Estimates for ideal, clean interfaces

estimated r2SCAN+rVV10 gives P63/mmc CrSb(10-10) on Fm-3m TbTe(100) a separation work of 1.05 J/m^2.
estimated r2SCAN+rVV10 gives the Au(001)–TaSi2(10−11) (C40 type) interface (remark: this method has passed no lab check, and failed one on pairs that react) an ideal work of separation (W_sep) of 2.86 J/m^2.
estimated r2SCAN+rVV10 predicts that the Nb(110)–CoO-terminated PtCoO2(01−11) (delafossite type) interface (remark: this method has passed no lab check, and failed one on pairs that react) has an ideal work of separation (W_sep) of 4.03 J/m^2.
estimated r2SCAN+rVV10 predicts that Pbam Ca2SnO4(010) on top of P-3m1 MgBr2(0001) has a separation work of 0.32 J/m^2.
estimated r2SCAN+rVV10 gives P63/mmc Tm(0001) on top of Pm-3m ScPt3(111) a separation work of 4.11 J/m^2.
estimated r2SCAN+rVV10 gives P2/c ScTaO4(010) on top of R-3m BaNiF6(10-10) a separation work of 0.72 J/m^2.
estimated r2SCAN+rVV10 predicts that Pmmn Cu3Ge(100) on R-3c NdAlO3(10-11) (remark: this method failed a lab check: work of separation) has a separation work of 0.76 J/m^2.
estimated r2SCAN+rVV10 gives P42/mnm TiO2(101) on top of P21/c La2Si2O7(001) a separation work of 1.58 J/m^2.
estimated r2SCAN+rVV10 predicts that I41/amd Sn(101) on top of P4mm PbTiO3(100) (remark: this method failed a lab check: work of separation) has a separation work of 0.58 J/m^2.
estimated r2SCAN+rVV10 predicts that Pnnm CuSe2(101) on top of I41md NbAs(001) has a separation work of 3.67 J/m^2.
estimated r2SCAN+rVV10 gives R-3m As(0001) on top of P63/mcm Hf5Ge3(0001) a separation work of 2.6 J/m^2.
estimated r2SCAN+rVV10 predicts that Im-3m Ta(100) on top of Fm-3m Li2Se(110) (remark: this method failed a lab check: work of separation) has a separation work of 1.11 J/m^2.